ML-HSE06, on the structure from r2SCANh gives Hg3W6Se6S4O2 [P21/c] an ε_∞ (HSE06) of 9.8. ML-HSE06 hybrid DFT gives Rb3Sr2NpO6 [C2/m] an ε_∞ of 3.20. ML-r2SCANh predicts that BaSrW2O2N4 [Pc] has an ε_∞ of 6.75. ML-r2SCAN and HSE06 predicts that CuCd2(AsO4)2 [P-1] has an ε_∞ of 3.28. ML-r2SCANh predicts that Ba23ZnGe4O32 [Cmmm] has an ε_∞ of 3.61. ML-r2SCAN meta-GGA predicts that lanthanum scandium gallium nitride (LaScGaN3) [Cc] has an ε_elec from r2SCAN of 6.71. ML-r2SCAN meta-GGA gives sodium tin ruthenium oxide (Na6Sn2RuO12) [Pc] an ε_elec from r2SCAN of 4.95. ML-r2SCANh gives sodium lithium beryllium fluoride (NaLiBeF4) [P-1] an ε_∞ of 1.86. ML-HSE06 hybrid DFT predicts that Sr5Ca3Mg2Mn5S15 [P-1] has an ε_∞ of 4.90. ML-r2SCAN meta-GGA gives InAlTeS [P6_3mc] an ε_elec from r2SCAN of 7.20. ML-HSE06 hybrid DFT predicts that Ra5(BO3)3(CN) [P-1] has an ε_∞ of 3.04. ML-HSE06 hybrid DFT gives radium cadmium oxide (RaCdO2) [Pnma] an ε_∞ of 4.42. ML-HSE06 hybrid DFT gives Ca2LuAlCoB3O11 [Cmm2] an ε_∞ of 3.54. ML-r2SCAN meta-GGA predicts that CdF2 [P42/mnm] has an ε_elec from r2SCAN of 2.40. ML-r2SCAN+U and HSE06 gives strontium ruthenium oxide (SrRuO4) [I4_1/amd] an ε_∞ of 3.37. ML-r2SCAN meta-GGA gives radium lanthanum platinum oxide (RaLa2PtO5) [P4/mbm] an ε_elec from r2SCAN of 5.26. ML-r2SCAN meta-GGA gives barium tungsten zirconium nitride (BaWZrN4) [P6_3] an ε_elec from r2SCAN of 5.58. ML-r2SCAN and r2SCAN+rVV10 predicts that AlGa3HgAs4Se [Pmn2_1] has an ε_∞ of 10.8. ML-r2SCAN meta-GGA gives tin indium fluoride (Sn3InF6) [P2_1/c] an ε_elec from r2SCAN of 4.07. ML-PBEsol+U gives Y3O2F5 [Pnma] an ε_∞ of 3.11. ML-r2SCAN meta-GGA predicts that LiMg2TcN4 [Pmn21] has an ε_elec from r2SCAN of 5.20. ML-r2SCAN0 gives yttrium hafnium oxide (Y4Hf3O12) [P-1] an ε_∞ of 3.63. ML-r2SCAN and r2SCAN+rVV10 predicts that CaSrZnSbAs [Cmc21] has an ε_∞ of 9.7. ML-HSE06 hybrid DFT predicts that cobalt manganese aluminum oxide (CoMnAl2O6) [R3] has an ε_∞ of 5.03. ML-r2SCAN+U and PBEsol+U gives praseodymium gallium garnet (Pr3Ga5O12) an ε_∞ of 4.19. ML-HSE06 hybrid DFT predicts that Mn4HfH2Si4B2O18 [Pc] has an ε_∞ of 2.94. ML-HSE06 hybrid DFT predicts that gold indium fluoride (Au4InF7) [P-1] has an ε_∞ of 4.23. ML-HSE06 hybrid DFT predicts that YAg3P2S8 [C2/c] has an ε_∞ of 5.31. ML-HSE06 hybrid DFT predicts that Hf6Mn2GeC6N14 [Pm] has an ε_∞ of 5.59. ML-HSE06 hybrid DFT gives K2Co(H2P2O7)2·2H2O [P-1] an ε_∞ of 2.29. ML-r2SCAN meta-GGA gives calcium zinc tungsten nitride (CaZn2WN4) [I-42m] an ε_∞ of 6.29. ML-r2SCAN meta-GGA gives cesium mercury sulfide (Cs2Hg2S3) [Amm2] an ε_elec from r2SCAN of 4.11.